# Learned estimates of DFT results for real and hypothetical materials (not calculations)

When AgZnInTe3 in Cm is calculated with ML-r2SCAN, the mean lattice thermal conductivity with one isotope of each element at 300 K by the Boltzmann equation in r2SCAN is 2.6 W/(m K).
We ran ML-r2SCAN on Ba3AlAs3 in P21/c and found that its mean lattice thermal conductivity with one isotope of each element at 300 K by the Boltzmann equation in r2SCAN is 0.8 W/(m K).
When triclinic HgTlKS2 in P-1 (temperature: 300) is calculated with ML-r2SCAN, the mean lattice thermal conductivity with one isotope of each element at 300 K by the Boltzmann equation in r2SCAN is 0.4 W/(m K).
We ran ML-r²SCAN+U on rhombohedral SnBeMgO4 in R3m (at 300 K) and found that its isotopically pure lattice thermal conductivity is 22 W/(m K).
We ran ML-r²SCAN+rVV10 on monoclinic SeCrP in P21 (at 300 K) and found that its isotopically pure lattice thermal conductivity is 20 W/(m K).
We ran ML-r2SCAN on cubic HfOs2Si in Fm-3m (at 300 K) and found that its isotopically pure lattice thermal conductivity is 18 W/(m K).
When monoclinic PrK6B12H26S10Br3 in P21/c (at 300 K) is calculated with ML-r2SCAN, the isotopically pure lattice thermal conductivity is 0.5 W/(m K).
When Ca2P2O7·2H2O in P-1 (at 300 K) is calculated with ML-r2SCAN, the isotopically pure lattice thermal conductivity is 2.4 W/(m K).
We ran ML-r²SCAN+rVV10 on rhombohedral HgNiCs4Te4 in R3 (at 300 K) and found that its isotopically pure lattice thermal conductivity is 0.28 W/(m K).
When monoclinic GaLi4SbO6 in C2 (at 300 K) is calculated with ML-r2SCAN, the isotopically pure lattice thermal conductivity is 5 W/(m K).
We ran ML-r²SCAN+U on triclinic ordered K1.5Rb1.5Ni2F7 in P-1 (at 300 K) and found that its isotopically pure lattice thermal conductivity is 1.2 W/(m K).
When triclinic RaGeAu2S2O2 in P1 (at 300 K) is calculated with ML-r2SCAN, the isotopically pure lattice thermal conductivity is 1.2 W/(m K).
We ran ML-r2SCAN on MgGeN2 in Pna21 (at 300 K) and found that its isotopically pure lattice thermal conductivity is 71 W/(m K).
When triclinic Al2CoS2O14Pt2 in P-1 (at 300 K) is calculated with ML-r²SCAN+U, the isotopically pure lattice thermal conductivity is 6 W/(m K).
When triclinic HfCu2TeSe2 in P-1 (at 300 K) is calculated with ML-r2SCAN, the isotopically pure lattice thermal conductivity is 1.9 W/(m K).
We ran ML-r²SCAN+rVV10 on MgCd2CoSe4 in I-4 (at 300 K) and found that its isotopically pure lattice thermal conductivity is 6 W/(m K).
We ran ML-r2SCAN on orthorhombic TaMg2N3 in Cmc21 (at 300 K) and found that its isotopically pure lattice thermal conductivity is 35 W/(m K).
We ran ML-r2SCAN on orthorhombic BAl3N4 in Pmn21 (temperature: 300) and found that its mean lattice thermal conductivity with one isotope of each element at 300 K by the Boltzmann equation in r2SCAN is 95 W/(m K).
When triclinic Pb2HIO6 in P1 (at 300 K) is calculated with ML-r2SCAN, the isotopically pure lattice thermal conductivity is 1.0 W/(m K).
When orthorhombic HgBa2Te3 in Pnma (temperature: 300) is calculated with ML-r2SCAN, the mean lattice thermal conductivity with one isotope of each element at 300 K by the Boltzmann equation in r2SCAN is 0.6 W/(m K).
When tetragonal Cr8AlCu2GdS16 in P-4m2 is calculated with ML-r²SCAN+rVV10, the mean lattice thermal conductivity with one isotope of each element at 300 K by the Boltzmann equation in r2SCAN is 6 W/(m K).
When SrFe2F6 in C2/m (at 300 K) is calculated with ML-r²SCAN+U, the isotopically pure lattice thermal conductivity is 2.5 W/(m K).
When SnGeS4 in C2/m is calculated with ML-r2SCAN, the mean lattice thermal conductivity with one isotope of each element at 300 K by the Boltzmann equation in r2SCAN is 7 W/(m K).
When orthorhombic VCo3Se2S2 in Cmm2 is calculated with ML-r2SCAN, the mean lattice thermal conductivity with one isotope of each element at 300 K by the Boltzmann equation in r2SCAN is 6 W/(m K).